A fitted model's guesses for known or invented materials (not calculations)

ML-r2SCAN+rVV10 run on bilayer Mg3Si4O10(OH)2 (remark: this method failed a lab check) finished: work of separation = 0.247 J/m²
ML-r2SCAN meta-GGA run on crystalline Cr3Pt/a-ZrO2, interfacial oxygen 4.5 nm⁻² (remark: a learned potential made the glass; this method failed a lab check) finished: effective work function = 4.52 eV
ML-r2SCAN meta-GGA run on SrCeGe2O7 (C2) finished: hole mass = 3.9 m_e
ML-r2SCAN meta-GGA run on Ba4RuCd (No. 216), (331) surface plane finished: surface energy = 0.37 J/m²
an ML model of a dielectric-dependent hybrid + SOC run on β-Al0.5In0.5GaO3/β-Al1.25Ga0.75O3 interface on β-Al0.25In0.25Ga1.5O3(−201) (remark: this method failed a lab check) finished: electron barrier from the first layer into the second = 0.82 eV
ML-r2SCAN meta-GGA run on Mg2RuZn6 (No. 12) finished: resistivity at 300 K = 25.1 μΩ cm
ML-r2SCAN+rVV10 run on Cs3Bi (P63/mmc) finished: bulk modulus = 10.2 GPa
ML-r2SCAN meta-GGA run on SmRe26C27 (No. 164) finished: energy of formation = -0.01 eV per atom
ML-r2SCAN meta-GGA run on Ta2Co3Mo2 (R-3m) finished: bulk modulus = 227 GPa
ML-r2SCAN with HSE06's shift run on non-crystalline Si0.59B0.24P0.1Ge0.07Ox (remark: a learned potential made the glass; this method failed a lab check) finished: estimated Tauc gap = 6.73 eV
ML-r2SCAN meta-GGA run on Nb3Sb/Si(110) Schottky contact finished: interface energy = 0.53 J/m²
ML-HSE06 hybrid DFT run on Y6In3AsSe15 (No. 1) finished: estimated band gap = 1.79 eV
ML-r2SCAN meta-GGA run on Sr3In5Ga12Ni (No. 194), (10-14) surface plane finished: surface energy = 0.65 J/m²
an ML model of the study of a defect (r2SCAN, against HSE06's band edges) run on Ba2ZnO3 (C2/c), interstitial Se (remark: further charges may be stable) finished: defect's formation energy in mid-gap, under the growth that favours it = 3.60 eV
ML-r2SCAN+rVV10 run on non-crystalline Ta0.86Sn0.14Ox (remark: a learned potential made the glass) finished: Young's modulus = 95 GPa
ML-HSE06 hybrid DFT run on C16H24Br4N2Zn (P1) finished: estimated band gap = 4.30 eV
ML-r2SCAN+rVV10 run on KLaTe2 (No. 34), (010) surface plane finished: surface energy = 0.41 J/m²
ML-HSE06 hybrid DFT run on La2NdNb3Te3O18 (Cmcm), neutral O vacancy, O-rich finished: defect formation energy = 2.96 eV
ML-r2SCAN meta-GGA run on Ta3BN (No. 148) finished: energy of formation = -0.88 eV per atom
ML-RPBE run on BaSiGeTe3 (R-3m), (0001) surface finished: adsorption energy of C by RPBE = 4.52 eV
ML-r2SCAN with HSE06 band edges run on MoIr3 on GaAs(001) (remark: this method failed a lab check) finished: electron barrier = 0.62 eV
ML-r2SCAN+rVV10 run on non-crystalline CH (atomic ratio C:H = 88:12, ρ = 2.717 g/cm³) (remark: a learned potential made the glass) finished: Young's modulus = 507 GPa
ML-r2SCAN meta-GGA run on VZn6Ni (P4/mmm) finished: estimated band gap = 0.00 eV
ML-r2SCAN+rVV10 with HSE06 band edges run on TiS2 contact to monolayer SnSe2 (remark: this method failed a lab check) finished: electron barrier = 0.75 eV